# Output of a DFT surrogate for possibly hypothetical materials

1. triclinic Mn7 Ni1 O16 (space group P1): ML-r²SCAN+U and HSE06 static ε_r 13.3